A fitted model's guesses (not first-principles results).

Formula; Symmetry; Case; Functional; Result
Pd1 Pt1 Sb1 Sc1; F-43m; -; ML-DFT-r2SCAN; V/N 18.3 A^3/atom
B1 Fe3 Pd10 Sc1; P-4m2; -; ML-DFT-r2SCAN; Fermi-surface rms average of v_F 3.72 ×10⁵ m/s
B3 Mg1 O7 Sc1; Cmme; -; ML-r²SCAN with spin–orbit coupling; electronic band gap at the r2SCAN+SOC level 4.51 eV
La2 S3 Te3 Y2; I4mm; -; ML-r²SCAN+rVV10 and r²SCAN; single-crystal elastic constant C13 33 GPa
RbThTe4; C2/m; -; ML-r²SCAN+rVV10; single-crystal elastic constant C13 12 GPa
Ca6 Mg1 Na2 O8; P-421m; evaluated at temperature T = 300 K; ML-DFT-r2SCAN; thermal diffusivity α (lattice only) 2.54 mm²/s
Ag1 Bi1 O8 S2; R-3; -; ML-DFT-r2SCAN; universal anisotropy index A^U 1.10
orthorhombic barium digermanide; -; (010) face; ML-DFT-r2SCAN; estimated surface band gap 0.73 eV